Surrogate-model predictions

{"compound": "polar orthorhombic HfO2", "space_group": "Pca21", "system": "nearest-neighbor pair of Sc replacing a Hf atom and Fe substituting for Hf", "method": "estimated HSE06", "remark": "shallow levels aren't counted", "ε(0/-1) above the valence band maximum [eV]": 1.11}
{"compound": "α-Al2O3", "system": "Sn in place of one Al atom beside Cd at an Al site", "method": "ML-HSE06", "remark": "shallow levels aren't counted", "thermodynamic charge transition level (+1/0) from the valence band [eV]": 0.56}
{"compound": "wurtzite AlN", "system": "substitutional phosphorus on the aluminum sublattice beside a C_Al substitution", "method": "estimated HSE06", "remark": "shallow levels aren't counted", "ε(-2/-3) referenced to the valence band edge [eV]": 5.13}
{"compound": "zinc-blende InP", "space_group": "F-43m", "system": "calcium in place of one indium atom paired with a lithium atom occupying an indium site", "method": "estimated HSE06", "remark": "shallow levels aren't counted", "thermodynamic -2/-3 level above the valence band [eV]": 0.88}
{"compound": "silicon-I", "system": "vanadium at an interstitial site complexed with C at an interstitial site", "method": "ML-estimated HSE06 hybrid DFT", "remark": "shallow levels aren't counted", "trap level E_t − E_v (+/0) [eV]": 0.77}
{"compound": "zinc-blende GaP", "space_group": "F-43m", "system": "C_i-Na_i pair", "method": "surrogate HSE06", "remark": "shallow levels aren't counted", "ε(+1/0) − E_V [eV]": 1.04}
{"compound": "4H-SiC", "space_group": "P63mc", "system": "Sn on Si's site next to interstitial N", "method": "ML-predicted HSE06", "remark": "shallow levels aren't counted", "0/-1 level relative to the VBM [eV]": 1.88}
{"compound": "monoclinic ZrO2", "system": "interstitial chlorine beside niobium replacing a zirconium atom", "method": "estimated HSE06", "remark": "shallow levels aren't counted", "thermodynamic 0/-1 level above the valence band [eV]": 3.93}
{"compound": "beta-Ga2O3", "space_group": "C2/m", "system": "In_Ga-Cl_i pair", "method": "ML-estimated HSE06", "remark": "shallow levels aren't counted", "ε(0/-1) − E_V [eV]": 3.5}
{"compound": "HfZrO4", "space_group": "Pc", "system": "W atom occupying a Hf site paired with interstitial Mn, an ordered alloy", "method": "estimated HSE06", "remark": "shallow levels aren't counted", "ε(+1/0) − E_V [eV]": 3.74}
{"compound": "B4 ZnO", "system": "vacant O site and P substituting for Zn side by side", "method": "ML-estimated HSE06", "remark": "shallow levels aren't counted", "transition level above valence band (+3/+1) [eV]": 1.66}
{"compound": "alpha-GaN", "system": "C on the N sublattice directly beside the Ta-on-Ga substitution", "method": "surrogate HSE06", "remark": "shallow levels aren't counted", "transition level above valence band (+1/0) [eV]": 3.15}
{"compound": "ceria (CeO2)", "space_group": "Fm-3m", "system": "Ti_Ce-Li_i complex", "method": "ML-predicted HSE06", "remark": "shallow levels aren't counted", "+2/+1 ionization level above the VBM [eV]": 0.65}
{"compound": "zinc-blende GaAs", "space_group": "F-43m", "system": "nearest-neighbour pair of Cl at a site normally held by As and one In atom in place of a host Ga atom", "method": "estimated HSE06", "remark": "shallow levels aren't counted", "transition level above valence band (+2/0) [eV]": 0.89}